* P21/c Pd7Se2(10-1) on Pca21 HfO2(100): ML-r²SCAN+rVV10 (remark: this method failed a lab check) separation work 1.01 J/m²
* R-3m HgIn(01-12) on Fm-3m Al(100): ML-r²SCAN+rVV10 (remark: this method failed a lab check) separation work 1.33 J/m²
* I41/amd TbVO4(100) on F-43m GaP(111)B: ML-r²SCAN+rVV10 (remark: this method failed a lab check) separation work 0.79 J/m²
* cubic aluminum phosphide (110)/orthorhombic indium phosphate (010) interface: ML-r²SCAN+rVV10 (remark: this method failed a lab check) separation work 1.46 J/m²
* cubic niobium-germanium(100)/A15 Nb<sub>3</sub>Au(111) interface: ML-r²SCAN+rVV10 (remark: this method failed a lab check) separation work 4.87 J/m²
* orthorhombic ruthenium diboride (110)/orthorhombic yttrium orthoaluminate (001) interface, lattice match 2: ML-r²SCAN+rVV10 (remark: this method failed a lab check) separation work 2.02 J/m²
* L12 NbIr<sub>3</sub>(100)/kesterite CZTS(001) interface, lattice match 3: ML-r²SCAN+rVV10 (remark: this method failed a lab check) separation work 3.22 J/m²
* P63/mmc Ti2AlN(0001) on I4/mcm Pt3Ge(211): ML-r²SCAN+rVV10 (remark: this method failed a lab check) separation work 5.62 J/m²
* Fm-3m ZrN(100) on Fm-3m SrTe(100): ML-r²SCAN+rVV10 (remark: this method failed a lab check) separation work 0.65 J/m²
* trigonal lanthanum oxide (0001)/cubic zinc selenide (110) interface: ML-r²SCAN+rVV10 (remark: this method failed a lab check) separation work 0.89 J/m²
* cubic TmAu(110)/hexagonal Ta<sub>4</sub>AlC<sub>3</sub>(0001) interface: ML-r²SCAN+rVV10 (remark: this method failed a lab check) separation work 3.25 J/m²
* P4/mmm TaRu(110) on Cmcm TiSi2(010): ML-r²SCAN+rVV10 (remark: this method failed a lab check) separation work 4.77 J/m²
* P213 CoSi(100) on Fm-3m KCl(100): ML-r²SCAN+rVV10 (remark: this method failed a lab check) separation work 0.48 J/m²
* orthorhombic Pt<sub>2</sub>Ge<sub>3</sub>(001)/trigonal hafnium disulfide (0001) interface: ML-r²SCAN+rVV10 (remark: this method failed a lab check) separation work 0.52 J/m²
* trigonal magnesium bromide (0001)/L21 Co<sub>2</sub>FeAl(110) interface: ML-r²SCAN+rVV10 (remark: this method failed a lab check) separation work 0.32 J/m²
* orthorhombic zirconium monosilicide (010)/trigonal magnesium bromide (0001) interface, lattice match 2: ML-r²SCAN+rVV10 (remark: this method failed a lab check) separation work 0.27 J/m²